Surrogate-model predictions

Q: What does ML-r2SCAN+rVV10 give for the NiSi (001) [Pnma]/TbMg (100) [Pm3̄m] interface?
A: The work of separation is 3.36 J/m².

Q: What does ML-r2SCAN+rVV10 give for the Re (0001) [P6₃/mmc]/VNi₃ (001) [I4/mmm] interface?
A: The work of separation is 6.1 J/m².

Task: estimate the ML-r2SCAN+rVV10 result for the Cu₆Sn₅ (001) [C2/c]/Rh₂P (100) [Fm3̄m] interface.
Answer: work of separation 3.36 J/m²

Q: What does ML-r2SCAN+rVV10 give for the PrOCl (001) [P4/nmm]/Ba₄As₂O (001) [I4/mmm] interface?
A: The work of separation is 0.24 J/m².

Q: What does ML-r2SCAN+rVV10 give for R-3c NdAlO3(10-14) on F-43m InP(110)?
A: The work of separation is 0.82 J/m².

Q: What does ML-r2SCAN+rVV10 give for the CoGa (110) [Pm3̄m]/GaSb (100) [F4̄3m] interface (remark: this method failed a lab check: work of separation)?
A: The work of separation is 1.58 J/m².

Task: estimate the ML-r2SCAN+rVV10 result for the SrWO₄ (101) [I4₁/a]/Cs₂S₃ (110) [Cmc2₁] interface.
Answer: work of separation 0.45 J/m²

Q: What does ML-r2SCAN+rVV10 give for the YGe (001) [Cmcm]/Ti₃AlN (100) [Pm3̄m] interface?
A: The work of separation is 2.3 J/m².

Task: estimate the ML-r2SCAN+rVV10 result for the NaTaO₃ (010)–Be (0001) interface (remark: this method failed a lab check: a work of adhesion's change between two substrates).
Answer: work of separation 0.42 J/m²

Task: estimate the ML-r2SCAN+rVV10 result for the TaAs (103) [I4₁md]/Ta (100) [Im3̄m] interface.
Answer: work of separation 3.6 J/m²

Task: estimate the ML-r2SCAN+rVV10 result for the Pt₂Si (100) [I4/mmm]/HfN (100) [Fm3̄m] interface.
Answer: work of separation 2.72 J/m²

Q: What does ML-r2SCAN+rVV10 give for the In (001) [I4/mmm]/Fe₃Al₂Si₃ (001) [P1̄] interface (remark: this method failed a lab check: work of separation)?
A: The work of separation is 2.29 J/m².